{"formula": "Ti4TaBi2", "sg": "I4/mcm, No. 140", "xc": "ML-r²SCAN", "enthalpy of formation [eV/atom]": -0.18}
{"formula": "La5GeS4", "sg": "I4/m, No. 87", "case": "paired La-on-Ge and Ge-on-La antisites, charge: 0", "xc": "ML-r²SCAN", "antisite pair formation energy (nearby sites) [eV]": 6.21}
{"formula": "Sr2Mg3S5", "sg": "Pnnm, No. 58", "xc": "ML-r²SCAN", "modulus of elasticity in shear [GPa]": 34.7}
{"formula": "CdTe(001) with a Hf5Sn3 overlayer", "xc": "ML-r²SCAN", "interface energy [J/m^2]": 0.28}
{"formula": "La4Sc4Mn2NiPt2Rh", "sg": "P63mc, No. 186", "case": "(11-20)-oriented surface", "xc": "ML-r²SCAN", "surface energy γ [J/m^2]": 1.13}
{"formula": "tantalum metal (Ta)", "sg": "Im-3m, No. 229", "case": "single copper impurity atom", "xc": "ML-r²SCAN", "enthalpy of dissolution of the solute from its elemental form [eV]": 0.69}
{"formula": "NaCl-type NdS(100)/ilmenite-type CaSnO3(10-14) stack", "xc": "ML-r2SCAN+rVV10", "remark": "this method failed a lab check", "work of separation W_sep [J/m^2]": 1.68}
{"formula": "CrNiB2", "sg": "Pnma", "xc": "ML-r²SCAN", "bulk modulus B [GPa]": 239}
{"formula": "ZnxMg1−xSe (x = 0.75)/HgxZn1−xS (x = 0.25) on GaSb(110)", "xc": "ML-HSE06 with spin–orbit coupling", "remark": "this method failed a lab check", "VBM of the first layer relative to the second layer [eV]": -0.13}
{"formula": "CuAu(101) in contact with MgWO4(010) (wolframite type)", "xc": "ML-r2SCAN+rVV10 with HSE06 band edges", "Schottky barrier Φn [eV]": 1.23}
{"formula": "Be2GaNbN4", "sg": "Pmn21, No. 31", "xc": "ML-r²SCAN", "electron effective mass [m_0]": 1.24}
{"formula": "body-centered cubic vanadium", "case": "single gallium impurity atom", "xc": "ML-r²SCAN", "enthalpy of dissolution of the solute from its elemental form [eV]": -0.95}
{"formula": "Nd2Mg3ZnMo4O19", "sg": "P1, No. 1", "xc": "ML-r²SCAN", "remark": "4f levels left out", "predicted energy gap [eV]": 3.55}
{"formula": "TaNb3Ni2", "sg": "Fmm2, No. 42", "case": "(111)-oriented surface", "xc": "ML-r²SCAN", "work function Φ [eV]": 4.05}
{"formula": "β-Al0.25In0.25Ga1.5O3/β-Al0.75In0.5Ga0.75O3 on β-Al0.75In0.25GaO3(001)", "xc": "an ML model of a dielectric-dependent hybrid with spin–orbit coupling", "remark": "this method failed a lab check", "CBM of the second layer relative to the first layer [eV]": 0.04}
{"formula": "Sr2Mn3Ge4Ir3Ru2", "sg": "I-4m2", "xc": "ML-r²SCAN", "enthalpy of formation [eV/atom]": -0.52}
{"formula": "Ta(110) in contact with MgGa2O4(001) (spinel type)", "xc": "ML-r2SCAN+rVV10 with HSE06 band edges", "Schottky barrier Φn [eV]": 0.85}
{"formula": "AlAs1−xPx (x = 0.4375)/GaAs1−xPx (x = 0.625) on AlAs(001)", "xc": "ML-HSE06 with spin–orbit coupling", "remark": "this method failed a lab check", "CBM of the second layer relative to the first layer [eV]": 0.31}
{"formula": "amorphous GeSi3Te6", "xc": "ML-r2SCAN+rVV10", "remark": "a learned potential made the glass", "ΔE_form [eV/atom]": 0.04}
{"formula": "ThSc2Co", "sg": "Pnma, No. 62", "case": "V(Co)⁰ center, cobalt chemical potential at its upper limit", "xc": "ML-r²SCAN", "formation energy E_f [eV]": 1.29}
{"formula": "CaBi3Fe3TiO12", "sg": "R3", "xc": "ML-r2SCAN+U and HSE06", "ε_inf": 5.79}
{"formula": "PdTeS3 in bilayer form", "xc": "ML-r2SCAN+rVV10", "remark": "this method failed a lab check", "ideal work of separation [J/m^2]": 0.408}
{"formula": "amorphous lanthanum titanium silicon oxide (La0.64Ti0.27Si0.09O1.68)", "xc": "ML-HSE", "remark": "a learned potential made the glass", "predicted electronic gap counting tail states [eV]": 4.81}
{"formula": "Ir3Lu electrode on a-HfO2, with 2 interfacial O atoms per nm²", "xc": "ML-r²SCAN", "remark": "a learned potential made the glass; this method failed a lab check", "effective gate work function φm,eff [eV]": 4.35}
{"formula": "P impurity in Ir at T = 500 K", "xc": "ML-r²SCAN", "Gibbs free energy of grain boundary segregation [eV]": -1.80}
{"formula": "zirconium mononitride (ZrN)", "sg": "Cm, No. 8", "xc": "ML-r²SCAN", "average linear thermal expansion coefficient at room temperature [ppm/K]": 5.8}
{"formula": "Pd3P", "sg": "Cmcm", "case": "(100) surface", "xc": "ML-r²SCAN", "surface energy γ [J/m^2]": 1.34}
{"formula": "CaRu4Al4Nb2", "sg": "I-42m, No. 121", "xc": "ML-r²SCAN", "Drude plasma energy ħΩ_p [eV]": 1.65}
{"formula": "Mg4Y5VO16", "sg": "P1", "case": "(1-10) surface", "xc": "ML-r²SCAN", "surface energy γ [J/m^2]": 1.21}
{"formula": "NaAg4F5", "sg": "I4/mmm", "xc": "ML-r2SCAN+rVV10", "effective mass of holes [m_0]": 2.49}
{"formula": "InSe(0001) [P63/mmc] with a fluorite-type DyH2(111) overlayer", "xc": "ML-r2SCAN+rVV10 with HSE06 band edges", "remark": "this method failed a lab check; 4f levels left out", "Schottky barrier Φn [eV]": 0.09}
{"formula": "Sc2InC", "sg": "R-3m", "xc": "ML-r²SCAN", "bulk modulus B [GPa]": 87}